Task: estimate the ML-r2SCAN+rVV10 with HSE06 band edges result for HfS2 monolayer contacted by Zr(10-10) (remark: this method failed a lab check).
Answer: ΦBn 0.48 eV

Task: estimate the ML-r2SCAN+rVV10 with HSE06 band edges result for monolayer GaTe on NbSe2 (remark: this method failed a lab check).
Answer: ΦBn 1.68 eV